Hf2H6PbC6O5 in #111
functional: ML-r2SCAN+rVV10
heat of formation: -1.10 eV/atom

Ba3Pr6Cu3P8 in #10
functional: ML-r2SCAN+rVV10
heat of formation: -1.32 eV/atom

GeSb2W7 in #156
functional: ML-DFT-r2SCAN
heat of formation: 0.16 eV/atom

PdH6C4O4 in #162
functional: ML-r2SCAN+rVV10
heat of formation: -0.55 eV/atom

Nb16Co21Cu3Ni24 in Pmmm
functional: ML-DFT-r2SCAN
heat of formation: -0.15 eV/atom

BaGaPuO5 in #4
functional: ML-r2SCAN+U
heat of formation: -2.83 eV/atom

Au4Bi3Sb in Pm-3m
functional: ML-r2SCAN+rVV10
heat of formation: 0.04 eV/atom

La4Si2Br3F in #14
functional: ML-r2SCAN+rVV10
heat of formation: -1.90 eV/atom